These calculated values have been blurred a little, so none is exact.

The value we adopt for the approximate r²SCAN+rVV10 with HSE06 band edges conduction band step from SnS to Mg(OH)$_2$ of Mg(OH)2 on SnS is about 1.66 eV.
The approximate r²SCAN+rVV10 with HSE06 band edges result for the conduction band step from In$_2$Se$_3$-tet to HfNCl of HfNCl on In2Se3-tet is 0.09 eV.
Using approximate r²SCAN+rVV10 with HSE06 band edges, we find that the conduction band step from WTeS to BiOCl for BiOCl on WTeS is -0.3 eV.
The predicted conduction band step from HfS$_2$ to MoSeS for the 2D heterostructure MoSeS/HfS$_2$, using approximate r²SCAN+rVV10 with HSE06 band edges, is 0.86 eV.
For the 2D heterostructure WSeS/MoSSe, the conduction band step from MoSSe to WSeS at the approximate r²SCAN+rVV10 with HSE06 band edges level of theory is -0.5 eV.
In approximate r²SCAN+rVV10 with HSE06 band edges, the conduction band step from HfSe$_2$ to Mo$_{0.25}$W$_{0.75}$Te$_2$ associated with Mo0.25W0.75Te2 on HfSe2 (remark: unreliable, as it has next to no gap) is about 0.90 eV.
Q: What is the approximate r²SCAN+rVV10 with HSE06 band edges conduction band step from TiNBr to PtSTe for PtSTe on TiNBr (remark: unreliable, as it has next to no gap)? A: about 0.92 eV.
